Surrogate-model predictions

At the surrogate HSE06 level, Cu at a Hf site paired with a Cr atom at an interstitial site in monoclinic HfO2 [P21/c] shows a fixed-charge binding energy for Cu_Hf(-2) + Cr_i(+2) → Cu_Hf–Cr_i(0) of 2.98 eV.